# Learned estimates of DFT results for materials that may not exist

ML-r2SCAN+rVV10 predicts that 1L HfSe₂/Y(0001) has an unrelaxed interfacial cleavage energy of 2.13 J m⁻².
ML-r2SCAN+rVV10 predicts that monolayer GaTe on Os(10-10) has an unrelaxed interfacial cleavage energy of 1.57 J m⁻².
ML-r2SCAN+rVV10 predicts that monolayer MoSi2N4 on RhTe2 has an unrelaxed interfacial cleavage energy of 0.29 J m⁻².
ML-r2SCAN+rVV10 gives 1L GeS/Pt₃Sn(111) an unrelaxed interfacial cleavage energy of 1.75 J m⁻².